Estimated by a model fitted to DFT

Q: What does surrogate HSE06 give for one S atom in place of a host O atom in the first coordination shell of a single O vacancy in rutile GeO2?
A: The binding energy (positive if they attract) (Fermi level at the valence band's top) is -1.19 eV.